Machine-learning estimates, not calculations

Pm-3m SrHg(110) on P212121 BaSiO3(001) | ML-estimated r2SCAN+rVV10 (remark: this method failed a lab check: work of separation) | work of separation 0.93 J/m²
Pm-3m KMgH3(110) on Pnma Bi2S3(100) | ML-estimated r2SCAN+rVV10 | work of separation 0.48 J/m²
hexagonal Be(0001) grown on cubic BaS(100) | ML-estimated r2SCAN+rVV10 (remark: this method failed a lab check: work of separation) | work of separation 0.77 J/m²
P-6m2 MoP(0001) on Aem2 Bi2TeO5(100) | ML-estimated r2SCAN+rVV10 (remark: this method failed a lab check: work of separation) | work of separation 2.64 J/m²
tetragonal TiAl(001) grown on wurtzite-derived Mg2PN3(100) | ML-estimated r2SCAN+rVV10 (remark: this method failed a lab check: work of separation) | work of separation 2.04 J/m²
orthorhombic Fe3Al2Si4(010) grown on tetragonal Bi2O2Te(103) | ML-estimated r2SCAN+rVV10 (remark: this method failed a lab check: work of separation) | work of separation 1.85 J/m²
Hf(0001) on a Si3N4(10−10) (β-silicon nitride structure) substrate | ML-estimated r2SCAN+rVV10 (remark: this method failed its lab check) | work of separation 3.27 J/m²
tetragonal CuAu(110) grown on antifluorite Ir2P(100) | ML-estimated r2SCAN+rVV10 | work of separation 3.54 J/m²
Ni(111) on ZrSi(210) (FeB structure) | ML-estimated r2SCAN+rVV10 (remark: this method has passed no lab check, and failed one on pairs that react) | work of separation 3.85 J/m²
β′-TaRu(101) grown on orthorhombic AlGaN2(010) [wurtzite (10-10)] | ML-estimated r2SCAN+rVV10 (remark: this method failed a lab check: work of separation) | work of separation 3.16 J/m²
P-3m1 Tm2O2S(0001) on R-3m B(10-11) | ML-estimated r2SCAN+rVV10 | work of separation 2.56 J/m²
orthorhombic BiTi8O7(010) grown on α2-Ti3Al(0001) | ML-estimated r2SCAN+rVV10 | work of separation 2.76 J/m²